Compound, Symmetry, Case, Method, Remark, Result
K3TiO3(NH2), "P-1, No. 2", -, ML-r2SCAN meta-GGA, -, hole effective mass mp* 23.2 m_e
Mg8CuAu2, "Immm, No. 71", -, ML-r2SCAN meta-GGA, -, plasma frequency ωp 5.98 eV
Zr3TiGa4TeO16, "P-1, No. 2", -, ML-r2SCAN meta-GGA, -, "κL (avg., isotopically pure, 300 K, r2SCAN-BTE) 4.3 W m-1 K-1"
Hf5Ga3 on AlN(000-1), -, -, ML-r2SCAN meta-GGA, -, γ_int 1.87 J/m^2
Sb(0001)/BaWO4(001) interface, -, -, ML-r2SCAN+rVV10 with HSE06 band edges, -, n-SBH 2.57 eV
hexagonal MnSb(10-11)/orthorhombic NiSi(001) interface, -, -, ML-r2SCAN+rVV10, this method failed a lab check, work of interfacial separation 2.37 J/m^2
LuPtAl, "P-62m, No. 189", (21-30) surface plane, ML-r2SCAN meta-GGA, -, surface energy 1.62 J/m^2
Ti2NbPt, "Fm-3m, No. 225", (110) surface plane, ML-r2SCAN meta-GGA, -, work function 4.25 eV